Surrogate-model predictions for known or invented materials (not calculations):

Q: What does ML-r²SCAN+rVV10 give for I41/a NbO2(100) on Pnnm FeSe2(010) (remark: this method failed a lab check)?
A: The work of separation per unit area is 0.9 J m-2.

Q: What does ML-DFT (r2SCAN) give for the (112) surface of manganese thorium nitride MnThN2 (space group P4/mmm)?
A: The workfunction is 2.8 eV.

Q: What does ML-DFT (r2SCAN) give for CeSn2O6 (space group C2/c) (remark: without LO-TO splitting)?
A: The highest Γ-point phonon frequency is 712 cm^-1.

Task: estimate the ML-hybrid DFT (HSE06) result for the (111) surface of strontium scandium fluoride SrScF4 (space group Pnma) (from the bulk band edges).
Answer: valence band maximum below the vacuum level 3.4 eV